Surrogate-model predictions

[surrogate r2SCAN+rVV10] PdHg (101) (P4/mmm) on top of BaF2 (110) (Fm-3m) (remark: this method failed a lab check: work of separation): work of separation = 0.33 J/m²
[surrogate r2SCAN+rVV10] SiTe2 (01-11) (P-3m1) on top of NiMnSb (111) (F-43m): work of separation = 1.94 J/m²
[surrogate r2SCAN+rVV10] Cmcm SrSn(111) on R-3m BaTiF6(11-20) (remark: this method failed a lab check: work of separation): work of separation = 0.56 J/m²
[surrogate r2SCAN+rVV10] BaMoO3 (100) (Pm-3m) on top of Ba4As2O (001) (I4/mmm) (remark: this method failed a lab check: work of separation): work of separation = 1.47 J/m²
[surrogate r2SCAN+rVV10] NbSe2 (0001) (P63/mmc) on top of Co2MnSn (100) (Fm-3m): work of separation = 2.11 J/m²
[surrogate r2SCAN+rVV10] NbFeSb (110) (F-43m) on top of BaTiO3 (100) (P4mm): work of separation = 1.74 J/m²
[surrogate r2SCAN+rVV10] RbAgO (110) (I4/mmm) on top of CaAgAs (10-10) (P-62m): work of separation = 0.7 J/m²
[surrogate r2SCAN+rVV10] ZnGa2O4 (100) (Fd-3m) on top of K2UO4 (001) (I4/mmm): work of separation = 0.98 J/m²
[surrogate r2SCAN+rVV10] HoTl (110) (Pm-3m) on top of FePt (101) (P4/mmm): work of separation = 3.06 J/m²
[surrogate r2SCAN+rVV10] Ta5Si3 (101) (I4/mcm) on top of K2HgO2 (110) (I4/mmm) (remark: this method failed a lab check: work of separation): work of separation = 2.68 J/m²
[surrogate r2SCAN+rVV10] Ag(111) on SnO2(101) (rutile structure) (remark: this method failed a lab check: a work of adhesion's change between two substrates): work of separation = 1.29 J/m²
[surrogate r2SCAN+rVV10] TiCoSb (110) (F-43m) on top of Sc2Te3 (001) (Fddd): work of separation = 1.99 J/m²
[surrogate r2SCAN+rVV10] Y2BiO2 (001) (I4/mmm) on top of Cr3C (011) (Pnma): work of separation = 2.77 J/m²
[surrogate r2SCAN+rVV10] CuS (0001) (P63/mmc) on top of YCo5 (0001) (P6/mmm): work of separation = 3.07 J/m²
[surrogate r2SCAN+rVV10] Rh (001) coating on diamond-type C (110) (remark: this method failed its lab check): work of separation = 5.17 J/m²
[surrogate r2SCAN+rVV10] P4132 Ta3Al2C(110) on Fm-3m ZrO2(110) (remark: this method failed a lab check: work of separation): work of separation = 2.4 J/m²
[surrogate r2SCAN+rVV10] VN (100) (Fm-3m) on top of Y5Si3 (0001) (P63/mcm): work of separation = 1.63 J/m²
[surrogate r2SCAN+rVV10] PrMg (100) (Pm-3m) on top of Fe (110) (Im-3m): work of separation = 3.16 J/m²
[surrogate r2SCAN+rVV10] P63/mmc PtSb(10-11) on Pm-3m ThTe(110): work of separation = 2.43 J/m²
[surrogate r2SCAN+rVV10] Li (110) coating on YB6 (111) (remark: this method has passed no lab check, and failed one on pairs that react): work of separation = 1.45 J/m²
[surrogate r2SCAN+rVV10] FeAl6 (111) (Cmcm) on top of W (110) (Im-3m): work of separation = 4.13 J/m²
[surrogate r2SCAN+rVV10] TiRe (111) (Pm-3m) on top of Hf3Si2 (111) (P4/mbm): work of separation = 4.73 J/m²
[surrogate r2SCAN+rVV10] LuRh2 (110) (Fd-3m) on top of V (110) (Im-3m): work of separation = 5.17 J/m²
[surrogate r2SCAN+rVV10] Pt3Ge (101) (I4/mcm) on top of FePt (101) (P4/mmm): work of separation = 3.32 J/m²
[surrogate r2SCAN+rVV10] CaCO3 (10-14) (R-3c) on top of MgSiN2 (010) (Pna21): work of separation = 1.03 J/m²
[surrogate r2SCAN+rVV10] Mo2N (101) (I41/amd) on top of LaP (100) (Fm-3m) (remark: this method failed a lab check: work of separation): work of separation = 3.11 J/m²
[surrogate r2SCAN+rVV10] Cr2AlC (0001) (P63/mmc) on top of TaTe4 (100) (P4/mcc): work of separation = 2.1 J/m²
[surrogate r2SCAN+rVV10] Pd (001) coating on zinc blende-type SiC (110) (remark: this method failed its lab check): work of separation = 3.63 J/m²
[surrogate r2SCAN+rVV10] LiPb (10-11) (R-3m) on top of Co (10-10) (P63/mmc): work of separation = 2.24 J/m²
[surrogate r2SCAN+rVV10] AuZn (110) (Pm-3m) on top of Zn2V2O7 (021) (C2/m) (remark: this method failed a lab check: work of separation): work of separation = 0.97 J/m²
[surrogate r2SCAN+rVV10] Ni (111) coating on TaSi2 (11−21) (remark: this method has passed no lab check, and failed one on pairs that react): work of separation = 4.46 J/m²
[surrogate r2SCAN+rVV10] Nb3Sn (111) (Pm-3n) on top of TiSi (001) (Pnma): work of separation = 3.54 J/m²